Estimated by a model fitted to DFT

According to ML-estimated r2SCAN+rVV10, tetragonal AlInAs2(112) [zincblende (110)] covered by tetragonal Ta2B(001) (remark: this method failed a lab check: work of separation) has a work of separation W_sep of 2.45 J m⁻². At the ML-estimated r2SCAN+rVV10 level, trigonal PtSe2(0001) covered by orthorhombic HfSi2(010) shows a work of separation W_sep of 1.71 J m⁻². At the ML-estimated r2SCAN+rVV10 level, TiAl(101) on TiO2-ended BaTiO3(001) (cubic perovskite structure) (remark: this method failed a lab check: a work of adhesion's change between two substrates) shows a work of separation W_sep of 2.32 J m⁻². According to ML-estimated r2SCAN+rVV10, cubic YPt3(100) covered by orthorhombic Nb2B3(010) has a work of separation W_sep of 4.96 J m⁻². At the ML-estimated r2SCAN+rVV10 level, L-Mg2NF(001) covered by cubic Fe(100) (remark: this method failed a lab check: work of separation) shows a work of separation W_sep of 2.32 J m⁻². At the ML-estimated r2SCAN+rVV10 level, the AgMg(110)/BeAl2O4(101) interface (remark: this method failed a lab check: a work of adhesion's change between two substrates) shows a work of separation W_sep of 1.39 J m⁻². At the ML-estimated r2SCAN+rVV10 level, orthorhombic Ba2ZnBi2(110) covered by orthorhombic YGe(010) (remark: this method failed a lab check: work of separation) shows a work of separation W_sep of 0.77 J m⁻². At the ML-estimated r2SCAN+rVV10 level, cubic LaMg(110) covered by monoclinic Pd5B2(100) shows a work of separation W_sep of 3.18 J m⁻². According to ML-estimated r2SCAN+rVV10, cubic Fe4N(111) covered by cubic HoTl(111) has a work of separation W_sep of 3.34 J m⁻². According to ML-estimated r2SCAN+rVV10, Al(001) on ZnF2(110) (rutile structure) (remark: this method failed a lab check: a work of adhesion's change between two substrates) has a work of separation W_sep of 0.64 J m⁻². At the ML-estimated r2SCAN+rVV10 level, Heusler Co2MnSn(100) covered by orthorhombic SrNbO3(101) shows a work of separation W_sep of 3.51 J m⁻². According to ML-estimated r2SCAN+rVV10, CsCl-type PrCd(110) covered by anti-ThCr2Si2-type La2BiO2(103) has a work of separation W_sep of 1.35 J m⁻². At the ML-estimated r2SCAN+rVV10 level, tetragonal TiH2(112) covered by cubic HfN(100) shows a work of separation W_sep of 1.88 J m⁻². At the ML-estimated r2SCAN+rVV10 level, hexagonal Pt2Ge(10-10) covered by B2 ErMg(110) shows a work of separation W_sep of 3.94 J m⁻². According to ML-estimated r2SCAN+rVV10, α-SrTa2O6(100) covered by fcc Al(110) (remark: this method failed a lab check: work of separation) has a work of separation W_sep of 1.37 J m⁻². According to ML-estimated r2SCAN+rVV10, B20 PdGa(110) covered by α-Pt2Si(112) has a work of separation W_sep of 2.81 J m⁻².